PtAs2(100) on rhombohedral Al2O3(01-12) by ML-r2SCAN+rVV10 (remark: this method failed a lab check) -> interface separation energy 0.72 J/m2
CaAg(111)/YScO3(001) contact by ML-r2SCAN+rVV10 with HSE06 band edges (remark: this method failed a lab check) -> Schottky barrier height for electrons 2.36 eV
interface of In0.3125Ga0.6875As with In0.625Al0.25Ga0.125P (substrate: GaAs0.75P0.25(001)) by ML-HSE06 + spin-orbit coupling (remark: this method failed a lab check) -> conduction band discontinuity ΔEc (positive if higher in In0.625Al0.25Ga0.125P) 0.50 eV
ZnHg2Tl2S4 (100) surface (space group Ibam) by an ML model of the study of adsorption in HSE06 (starting from r2SCAN+rVV10's structures) -> ΔE_O* (HSE06) 2.32 eV
amorphous Ca–Al–Si–Sb alloy (52 at.% Ca, 13 at.% Al, 13 at.% Si and 22 at.% Sb) by ML-r2SCAN+rVV10 (remark: a learned potential made the glass) -> elastic modulus 40.4 GPa
TaCaBaN (space group Cmcm) by ML-r2SCAN+rVV10 -> bulk elastic modulus 37.6 GPa
Pb3SrCs8Cl16 (space group C2/m) by ML-DFT (r2SCAN) -> r2SCAN high-frequency relative permittivity 2.79
Co2AlZr2Nd3S11 (space group P63) by ML-GW (G0W0 from HSE06) (remark: 4f levels left out) -> predicted electronic band gap 1.48 eV
Ti6B2S3 (space group C2/m) by ML-DFT (r2SCAN) -> rigidity modulus 98 GPa
yttrium aluminum gallium garnet (Al2Ga3Y3O12), (110)-oriented surface by ML-DFT (r2SCAN) -> γ_surf 2.08 J/m2
Ta5Sb4 on AlGaAs2(110) by ML-r2SCAN with HSE06 band edges (remark: this method failed a lab check) -> Schottky barrier height for electrons 0.99 eV
InB15As8P8 (space group C2), Si dopant on a B site by ML-r2SCAN+rVV10 with HSE06 band edges (remark: further charges may be stable) -> acceptor ionization energy (-/0) 1.70 eV
amorphous Sb23As3Ge8Te66 by ML-DFT (r2SCAN) (remark: a learned potential made the glass) -> low-frequency dielectric constant 40.6
GaBTe3 (101) surface (space group Cc) by ML-r2SCAN+rVV10 -> VBM depth below vacuum 5.14 eV
β-Ca, single arsenic impurity atom by ML-DFT (r2SCAN) -> solution energy relative to the elemental solute -2.11 eV
MgAgPO4 (110) surface (space group Pnma) by ML-r2SCAN+U -> γ_surf 0.86 J/m2
Y4MgZnAl2 (space group R-3m) by ML-DFT (r2SCAN) -> plasma frequency ωp 2.71 eV
VSe2/single-layer ZrS2 by ML-r2SCAN+rVV10 with HSE06 band edges (remark: this method failed a lab check) -> Schottky barrier height for electrons 0.34 eV
TiHfO4 (space group P2/c), Ti interstitial by ML-hybrid DFT (HSE06) (remark: further charges may be stable) -> (0/+) thermodynamic transition level above the valence band edge 4.12 eV
Ca3SeO6 (space group P212121) by ML-DFT (r2SCAN) -> high-frequency dielectric constant 3.44
V2TiCrSr4O12 (space group P1) by ML-r2SCAN+U -> bulk elastic modulus 181 GPa
MoSc7O12 (11-1) surface (space group C2/c) by ML-DFT (r2SCAN) -> VBM depth below vacuum 4.15 eV
amorphous Ge24As16Si15Se45 by an ML model of a learned potential -> mass density (ρ) 4.06 g/cm3
ZnBaO2 (space group P3121) by ML-DFT (r2SCAN) -> high-frequency dielectric constant 3.88